{"formula": "AlP/Al0.875Ga0.125As0.875P0.125 heterojunction, (001) orientation, at the in-plane lattice constant of GaAs", "xc": "ML-HSE06 + SOC", "remark": "this method failed a lab check", "hole barrier from the first layer into the second [eV]": -0.4}
{"formula": "In0.8125Ga0.1875As/In0.9375Al0.0625P0.625Sb0.375 heterojunction, (001) orientation, at the in-plane lattice constant of In0.75Al0.25As", "xc": "ML-HSE06 + SOC", "remark": "this method failed a lab check", "hole barrier from the first layer into the second [eV]": -0.2}
{"formula": "In0.375Ga0.625As0.3125P0.6875/AlAs0.9375P0.0625 heterojunction, (110) orientation, at the in-plane lattice constant of AlP", "xc": "ML-HSE06 + SOC", "remark": "this method failed a lab check", "hole barrier from the first layer into the second [eV]": 0.4}
{"formula": "In0.125Ga0.875Sb/AlAs0.5Sb0.5 heterojunction, (110) orientation, at the in-plane lattice constant of GaSb", "xc": "ML-HSE06 + SOC", "remark": "this method failed a lab check", "hole barrier from the first layer into the second [eV]": 0.7}